Output of a DFT surrogate for real and hypothetical materials (not first-principles results).

At the ML-r2SCAN meta-GGA level, ZnCu8Hg6Au3 [No. 4] shows an interband ε2 (0.75 eV) of 57.
At the ML-r2SCAN meta-GGA level, Cu2Al3 [No. 194] shows an interband ε2 (0.75 eV) of 45.8.
According to ML-r2SCAN+rVV10, Mg3Pd4Sb4 [No. 47] has an interband ε2 (0.75 eV) of 33.2.
According to ML-r2SCAN meta-GGA, SrScCoGe3 [No. 216] has an interband ε2 (0.75 eV) of 29.6.